Surrogate-model predictions

[ML-predicted HSE06] w-AlN, Ta-on-Al substitution directly beside substitutional Si on the N site: stabilization energy of the pair in Si_N(+2) + Ta_Al(+2) → Si_N–Ta_Al(+4) = -0.92 eV
[surrogate HSE06] wurtzite GaN (space group P63mc), single Ga interstitial and Be on the Ga sublattice on neighbouring sites: pair binding energy for a Fermi level at mid-gap = 4.18 eV
[estimated HSE06] 3C-SiC (space group F-43m), complex of B replacing a C atom and Ni on the Si site: pair binding energy (B_C(+1) + Ni_Si(0) → B_C–Ni_Si(+1)) = 1.74 eV
[surrogate HSE06] bulk 2H-WS2, single La atom replacing W paired with one Br atom in place of a host S atom at nearest-neighbour distance: pair binding energy at total charge 0 = 0.72 eV
[estimated HSE06] bixbyite In2O3, H interstitial directly beside a single Li atom replacing In: pair binding energy for a Fermi level at mid-gap = 1.56 eV
[ML-HSE06] crystalline InGaZnO4, with Ga and Zn ordered in rows, Si_In-Sn_Ga pair: neutral-state association energy = -0.22 eV
[surrogate HSE06] beta-Ga2O3, substitutional fluorine on the oxygen sublattice paired with manganese replacing a gallium atom: defect-pair binding energy for F_O(+1) + Mn_Ga(+1) → F_O–Mn_Ga(+2) = -0.44 eV
[estimated HSE06] wurtzite ZnO, complex of a F_O substitution and a K_i interstitial: binding energy of the pair in charge state +2 = -0.5 eV
[ML-estimated HSE06] m-HfO2, complex of substitutional Lu on the Hf sublattice and Si at an O site: fixed-charge binding energy for Lu_Hf(-1) + Si_O(+1) → Lu_Hf–Si_O(0) = 0.64 eV
[surrogate HSE06] monoclinic ZrO2 (space group P21/c), nearest-neighbor pair of a Si atom occupying a Zr site and substitutional Ge on the Zr sublattice: binding energy (positive if they attract) (Ge_Zr(0) + Si_Zr(+1) → Ge_Zr–Si_Zr(+1)) = 0.66 eV
[surrogate HSE06] MgO (space group Fm-3m), Be interstitial and Mg substituting for O on neighbouring sites: pair binding energy (Mg_O(+2) + Be_i(+2) → Mg_O–Be_i(+4)) = -0.91 eV
[ML-predicted HSE06] tetragonal SrTiO3, bromine replacing an oxygen atom paired with interstitial carbon: defect-pair binding energy for Br_O(+1) + C_i(-1) → Br_O–C_i(0) = 0.11 eV
[ML-predicted HSE06] rhombohedral LaAlO3, Sn_La substitutional defect in the first coordination shell of Ti at a site normally held by La: fixed-charge binding energy (q = -1) = 0.31 eV
[ML-HSE06] rutile SnO2, Li on Sn's site next to Y on Sn's site: energy released by the reaction Li_Sn(-3) + Y_Sn(-1) → Li_Sn–Y_Sn(-4) = -1 eV
[ML-predicted HSE06] cubic InP (space group F-43m), first-neighbour pair formed by the N_i defect and a single Li interstitial: binding energy (Fermi level at the valence band's top) = 0.04 eV
[ML-HSE06] hexagonal La2O3 (space group P-3m1), Li-on-La substitution paired with a single C atom replacing La at nearest-neighbour distance: stabilization energy of the pair in C_La(+1) + Li_La(-2) → C_La–Li_La(-1) = 0.74 eV
[ML-predicted HSE06] diamond-cubic Ge, single Ni interstitial as a nearest neighbour of the C-on-Ge substitution: E_B (neutral) = 0.21 eV
[estimated HSE06] sapphire (Al2O3), nearest-neighbour configuration of the C_O substitutional defect and substitutional Fe on the Al site: binding energy of the neutral pair = 1.19 eV
[ML-estimated HSE06] diamond cubic Si, Co at an interstitial site adjacent to an extra Li atom between lattice sites: complex binding energy for total charge +1 = 0.13 eV
[ML-predicted HSE06] cubic Sc2O3 (space group Ia-3), extra, interstitial potassium atom beside substitutional phosphorus on the oxygen sublattice: binding energy (positive if they attract) (P_O(-1) + K_i(-1) → P_O–K_i(-2)) = 0.34 eV
[ML-HSE06] h-BN (space group P63/mmc), complex of Cd replacing a B atom and a vacancy on the N site: binding energy (positive if they attract) (Cd_B(-1) + v_N(0) → Cd_B–v_N(-1)) = 3.99 eV
[ML-HSE06] rutile GeO2 (space group P42/mnm), niobium in place of one germanium atom next to tungsten substituting for germanium: pair binding energy at total charge +3 = -0.48 eV
[estimated HSE06] diamond, Mg_C-Li_i complex: fixed-charge binding energy (q = 0) = 3.44 eV
[ML-estimated HSE06] zinc-blende ZnSe (space group F-43m), first-neighbour pair formed by the Zn vacancy and Sr on the Zn sublattice: pair binding energy for a Fermi level at the conduction band's bottom = 0.38 eV
[estimated HSE06] β-Si3N4, Lu_Si substitution paired with Y replacing a Si atom: binding energy (positive if they attract) (Fermi level at the valence band's top) = 0.56 eV
[ML-predicted HSE06] α-quartz SiO2, Sr on the Si site beside a Sc atom occupying a Si site: binding energy (positive if they attract) (Sc_Si(-1) + Sr_Si(-2) → Sc_Si–Sr_Si(-3)) = -1.49 eV
[estimated HSE06] zinc-blende GaAs, Mn_Ga-Cr_i pair: binding energy (positive if they attract) (between neutral defects) = 1.58 eV
[estimated HSE06] HfZrO4 (space group Pc), complex of a single O atom replacing Hf and a single Lu atom replacing Hf at nearest-neighbour separation, an ordered alloy: binding energy for Lu_Hf(-1) + O_Hf(+2) → Lu_Hf–O_Hf(+1) = 0.75 eV
[ML-predicted HSE06] wurtzite BeO (space group P63mc), C_Be substitution paired with hafnium replacing a beryllium atom: E_B (neutral) = 3.22 eV
[estimated HSE06] zinc-blende ZnTe, Te vacancy as a nearest neighbour of the Co interstitial: binding energy of the neutral pair = 0.8 eV
[estimated HSE06] zircon, ZrSiO4, Mg occupying one Si site with Mg occupying one Si site as its nearest neighbour: binding energy (positive if they attract) (Mg_Si(-2) + Mg_Si(-1) → Mg_Si–Mg_Si(-3)) = -0.08 eV
[ML-predicted HSE06] 2H-WSe2 (space group P63/mmc), Nb on W's site next to Re on W's site: Fermi-level-dependent binding energy at mid-gap = 0.36 eV